Neural-network predictions for materials that may not exist (not simulated directly):

We ran ML-r²SCAN on Ga4S7Sr (space group Pmn2_1, orthorhombic) (at 300 K) and found that its specific-heat-weighted anharmonic phonon linewidth in percent of frequency is 2.9.

When La2SSe2 (space group Immm, orthorhombic) (at 300 K) is calculated with ML-r2SCAN+rVV10, the specific-heat-weighted anharmonic phonon linewidth in percent of frequency is 1.8.

When PbF2 (space group P42/mnm) (at 300 K) is calculated with ML-r²SCAN, the specific-heat-weighted anharmonic phonon linewidth in percent of frequency is 7.9.

We ran ML-r²SCAN on CaGeO4Sr (space group P-1, triclinic) (at 300 K) and found that its specific-heat-weighted anharmonic phonon linewidth in percent of frequency is 3.0.

When BaNiOS (space group P4/nmm, tetragonal) (at 300 K) is calculated with ML-r²SCAN, the specific-heat-weighted anharmonic phonon linewidth in percent of frequency is 4.3.

When Cu6O12SeZn4 (space group I-43m, cubic) (at 300 K) is calculated with ML-r²SCAN, the specific-heat-weighted anharmonic phonon linewidth in percent of frequency is 1.5.

When Ba3Ac2MoO9 (space group P-3m1) (at 300 K) is calculated with ML-r²SCAN, the specific-heat-weighted anharmonic phonon linewidth in percent of frequency is 6.8.

We ran ML-r²SCAN on Ca7N6Si (space group Pbcn, orthorhombic) (at 300 K) and found that its specific-heat-weighted anharmonic phonon linewidth in percent of frequency is 2.2.

When Sr2CrO4Cl (space group Pbcm) (at 300 K) is calculated with ML-r2SCAN+U, the specific-heat-weighted anharmonic phonon linewidth in percent of frequency is 2.4.

We ran ML-r²SCAN on In14La9O44Ta2Y3 (space group P2_1/c, monoclinic) (at 300 K) and found that its specific-heat-weighted anharmonic phonon linewidth in percent of frequency is 3.5.

We ran ML-r2SCAN+rVV10 on CaMgBiI (space group P3m1) (at 300 K) and found that its specific-heat-weighted anharmonic phonon linewidth in percent of frequency is 3.2.

When Al6Cu2O17Pr4 (space group Cm, monoclinic) (at 300 K) is calculated with ML-r²SCAN, the specific-heat-weighted anharmonic phonon linewidth in percent of frequency is 3.9.

When Ti3H6Se4S2O3 (space group Amm2) (at 300 K) is calculated with ML-r²SCAN, the specific-heat-weighted anharmonic phonon linewidth in percent of frequency is 4.8.

When cubic B7INi3O13 boracite (at 300 K) is calculated with ML-r2SCAN+U, the specific-heat-weighted anharmonic phonon linewidth in percent of frequency is 5.3.

When MgNi4O5 (space group Immm, orthorhombic) (at 300 K) is calculated with ML-r2SCAN+U, the specific-heat-weighted anharmonic phonon linewidth in percent of frequency is 1.3.

We ran ML-r2SCAN+U on Bi2CoFeO12Se2 (space group C2/c, monoclinic) (at 300 K) and found that its specific-heat-weighted anharmonic phonon linewidth in percent of frequency is 2.5.